Machine-learning estimates for known or invented materials.

Co<sub>2</sub>Ti<sub>4</sub>La<sub>4</sub>Sr<sub>2</sub>As<sub>6</sub>O<sub>27</sub> [#2] was studied in ML-r2SCAN, where its high-frequency dielectric constant equals 4.77. BaAuIn3 [I4mm] was studied in ML-r2SCAN, where its bare plasma frequency ω<sub>pl</sub> equals 5.26 eV. A neutral platinum vacancy in GaPt<sub>2</sub>Ac [#194] (Pt-rich) was studied in ML-r2SCAN, where its E<sub>form</sub> equals 1.62 eV. Rh4ZrHfYCa(0001) [P-31c] was studied in ML-r2SCAN, where its E<sub>surf</sub> equals 1.19 J m⁻². Within ML-r2SCAN+rVV10, Y<sub>0.37</sub>Zr<sub>0.35</sub>Hf<sub>0.28</sub>O<sub>1.15</sub>N<sub>0.45</sub> glass (remark: a learned potential made the glass) is found to have a formation energy E<sub>f</sub> of -3.15 eV/atom. Pt<sub>3</sub>HfCa<sub>2</sub>Ge<sub>4</sub> [#115] was studied in ML-r2SCAN, where its bare plasma frequency ω<sub>pl</sub> equals 3.87 eV. non-crystalline Ni<sub>60</sub>Au<sub>21</sub>B<sub>19</sub> was studied in ML-r2SCAN (remark: a learned potential made the glass; the modulus is about 15% above a fully relaxed glass's), where its elastic modulus (E) equals 98 GPa. Within ML-r2SCAN, a neutral Y vacancy in Y3PtIn3Sn2 [P-62m] (Y-rich) is found to have an E<sub>form</sub> of 1.87 eV.